Estimates, from a fitted model

For each compound: ML-estimated thermal conductivity [W m⁻¹ K⁻¹]; ML-estimated volume modulus [gigapascals]; ML-estimated formation enthalpy [eV/atom]; ML-estimated Debye temperature θ_D [K]
Sc$_2$TeO$_5$ | 2.76 100 -2.88 430
manganese dihydride (MnH2) | 13.4 73 -0.12 530
SbSe3Mn | 1.47 34 -0.48 180
BaGa$_2$Ge$_{0.94}$Si$_{0.06}$O$_6$ [R3, No. 146] | 2.43 110 -2.45 430
AgEu(WO$_4$)$_2$ | 2.51 110 -2.35 310
BiBrHf | 1.83 31 -0.88 140
rubidium ytterbium chloride (Rb$_3$YbCl$_6$) | 0.99 18 -2.42 170
InAs$_{0.61}$P$_{0.39}$ | 14.9 62 -0.33 260